Estimated by a model fitted to DFT

surrogate r2SCAN predicts that vacancy-assisted Hf on Ga sites (with V_Ga) in the 0 charge state in GaSb (space group F-43m) (zinc-blende) has a migration barrier of 1.83 eV.
surrogate HSE06 gives the In_Ga-W_Ga complex in zinc-blende GaAs a pair binding energy for a Fermi level at the valence band's top of -0.07 eV.